Task: estimate the ML-DFT (r2SCAN) result for Be$_3$Ta/amorphous ZrO$_2$ (remark: a learned potential made the glass; this method failed a lab check).
Answer: WF_eff 3.8 eV

Q: What does ML-DFT (r2SCAN) give for largely disordered Cd$_3$Al/amorphous HfO$_2$, with 2 O/nm² at the interface (remark: a learned potential made the glass; this method failed a lab check)?
A: The WF_eff is 4.0 eV.

Task: estimate the ML-DFT (r2SCAN) result for MoTl/amorphous HfO$_2$ (remark: a learned potential made the glass; this method failed a lab check).
Answer: WF_eff 4.0 eV

Task: estimate the ML-DFT (r2SCAN) result for crystalline HfIn/amorphous HfSiO$_4$, with 2 O/nm² at the interface (remark: a learned potential made the glass; this method failed a lab check).
Answer: WF_eff 4.1 eV

Q: What does ML-DFT (r2SCAN) give for crystalline NiPb/amorphous HfO$_2$ (remark: a learned potential made the glass; this method failed a lab check)?
A: The WF_eff is 4.2 eV.

Q: What does ML-DFT (r2SCAN) give for Mo$_3$Ti/amorphous HfO$_2$ (remark: a learned potential made the glass; this method failed a lab check)?
A: The WF_eff is 3.8 eV.

Task: estimate the ML-DFT (r2SCAN) result for Nb$_3$Pb/amorphous Al$_2$O$_3$ (remark: a learned potential made the glass; this method failed a lab check).
Answer: WF_eff 4.2 eV

Q: What does ML-DFT (r2SCAN) give for crystalline HfTaC$_2$/amorphous ZrO$_2$ (remark: a learned potential made the glass; this method failed a lab check)?
A: The WF_eff is 3.8 eV.

Task: estimate the ML-DFT (r2SCAN) result for Ag$_3$Cr/amorphous ZrO$_2$ (remark: a learned potential made the glass; this method failed a lab check).
Answer: WF_eff 4.0 eV

Task: estimate the ML-DFT (r2SCAN) result for Fe$_3$Ca/amorphous ZrO$_2$, with 7 O/nm² at the interface (remark: a learned potential made the glass; this method failed a lab check).
Answer: WF_eff 3.7 eV

Task: estimate the ML-DFT (r2SCAN) result for Hf3Cu on amorphous Al2O3 with 7 O/nm² between them (remark: a learned potential made the glass; this method failed a lab check).
Answer: WF_eff 3.6 eV

Q: What does ML-DFT (r2SCAN) give for crystalline Pt$_3$Zr/amorphous HfSiO$_4$ (remark: a learned potential made the glass; this method failed a lab check)?
A: The WF_eff is 4.8 eV.

Task: estimate the ML-DFT (r2SCAN) result for Co$_3$Sc/amorphous ZrO$_2$ (remark: a learned potential made the glass; this method failed a lab check).
Answer: WF_eff 3.8 eV

Q: What does ML-DFT (r2SCAN) give for largely disordered Y3Mo on amorphous HfO2 (remark: a learned potential made the glass; this method failed a lab check)?
A: The WF_eff is 3.3 eV.

Task: estimate the ML-DFT (r2SCAN) result for W3Rh on amorphous HfO2 (remark: a learned potential made the glass; this method failed a lab check).
Answer: WF_eff 4.0 eV

Task: estimate the ML-DFT (r2SCAN) result for Ti$_3$Pb/amorphous HfO$_2$, with 7 O/nm² at the interface (remark: a learned potential made the glass; this method failed a lab check).
Answer: WF_eff 3.7 eV

Q: What does ML-DFT (r2SCAN) give for Ru$_3$Bi/amorphous HfO$_2$, with 7 O/nm² at the interface (remark: a learned potential made the glass; this method failed a lab check)?
A: The WF_eff is 5.1 eV.

Task: estimate the ML-DFT (r2SCAN) result for Mo3Lu on amorphous Al2O3 (remark: a learned potential made the glass; this method failed a lab check).
Answer: WF_eff 3.6 eV

Task: estimate the ML-DFT (r2SCAN) result for crystalline Au$_3$Ir/amorphous SiO$_2$ (remark: a learned potential made the glass; this method failed a lab check).
Answer: WF_eff 5.1 eV

Task: estimate the ML-DFT (r2SCAN) result for Ir$_3$In/amorphous HfO$_2$, with 2 O/nm² at the interface (remark: a learned potential made the glass; this method failed a lab check).
Answer: WF_eff 4.9 eV

Q: What does ML-DFT (r2SCAN) give for Ir$_3$Ti/amorphous HfSiO$_4$ (remark: a learned potential made the glass; this method failed a lab check)?
A: The WF_eff is 4.7 eV.

Q: What does ML-DFT (r2SCAN) give for crystalline IrN/amorphous ZrO$_2$ (remark: a learned potential made the glass; this method failed a lab check)?
A: The WF_eff is 4.6 eV.

Q: What does ML-DFT (r2SCAN) give for crystalline Nb$_3$HfN$_4$/amorphous HfO$_2$ (remark: a learned potential made the glass; this method failed a lab check)?
A: The WF_eff is 3.7 eV.

Q: What does ML-DFT (r2SCAN) give for crystalline HfZrN$_2$/amorphous Al$_2$O$_3$, with 2 O/nm² at the interface (remark: a learned potential made the glass; this method failed a lab check)?
A: The WF_eff is 3.9 eV.

Task: estimate the ML-DFT (r2SCAN) result for crystalline HfTi/amorphous ZrO$_2$, with 4.5 O/nm² at the interface (remark: a learned potential made the glass; this method failed a lab check).
Answer: WF_eff 3.5 eV

Task: estimate the ML-DFT (r2SCAN) result for crystalline YZrN$_2$/amorphous SiO$_2$ (remark: a learned potential made the glass; this method failed a lab check).
Answer: WF_eff 3.0 eV

Q: What does ML-DFT (r2SCAN) give for crystalline HfTiC$_2$/amorphous ZrO$_2$ (remark: a learned potential made the glass; this method failed a lab check)?
A: The WF_eff is 4.6 eV.

Task: estimate the ML-DFT (r2SCAN) result for crystalline Co$_3$MoN$_4$/amorphous HfO$_2$ (remark: a learned potential made the glass; this method failed a lab check).
Answer: WF_eff 4.2 eV

Q: What does ML-DFT (r2SCAN) give for W3Pt on amorphous HfSiO4 (remark: a learned potential made the glass; this method failed a lab check)?
A: The WF_eff is 4.5 eV.

Q: What does ML-DFT (r2SCAN) give for largely disordered CrZr on amorphous Al2O3 (remark: a learned potential made the glass; this method failed a lab check)?
A: The WF_eff is 3.5 eV.

Task: estimate the ML-DFT (r2SCAN) result for BiSi/amorphous Al$_2$O$_3$ (remark: a learned potential made the glass; this method failed a lab check).
Answer: WF_eff 4.3 eV

Task: estimate the ML-DFT (r2SCAN) result for NbTc/amorphous HfO$_2$ (remark: a learned potential made the glass; this method failed a lab check).
Answer: WF_eff 3.9 eV